At the ML-r2SCAN+rVV10 level, SbS [P3̄m1, trigonal] (remark: without LO-TO splitting) shows a top zone-centre optical mode of 283 cm⁻¹. According to ML-HSE06 + spin-orbit coupling, a Ge/AlAs₁₋ₓPₓ (x = 0.4375) heterostructure, strained to Zn₀.₆₂₅Cd₀.₃₇₅Se (001) (remark: this method failed a lab check) has a valence band discontinuity ΔE_v (positive if higher in Ge) of 1.26 eV. According to ML-r2SCAN with hybrid band edges, the interface between amorphous Nb₂O₅ and 4H-SiC (remark: a learned potential made the glass; this method failed a lab check) has a conduction band offset (CBO, Nb₂O₅ relative to 4H-SiC) of -0.19 eV. According to ML-r2SCAN with HSE06 band edges, a C substitutional on Sb (CSb) in half-Heusler TmPtSb (remark: further charges may be stable; 4f levels left out) has an acceptor level (0/-1) above E_v of 0.00 eV.